Compound & Symmetry & Method & Remark & Result \\
\hline
monoclinic MgV₂O₆(101̄)/α-BaCu₂Se₂(100) & - & ML-r²SCAN+rVV10 with HSE06 band edges & - & valence band offset Ev(film) − Ev(substrate) -3.2 eV \\
Cmcm Pd3Te2(110) on P63/mmc InSe(0001) & - & ML-r²SCAN+rVV10 with HSE06 band edges & this method failed a lab check & ΦBn 0.0 eV \\
Ag1 La1 Sr1 Te3 & C2/m & ML-r²SCAN+rVV10 & - & formation energy -1.5 eV/atom \\
MgZnSiAg2Te5Se2 & I-4 & ML-DFT-HSE06 & - & estimated electronic band gap 1.5 eV \\